Estimated by a model fitted to DFT

ML-r²SCAN+rVV10 predicts that SnS(100) on top of Bi₂O₂Se(103) has a work of separation of 0.51 J/m².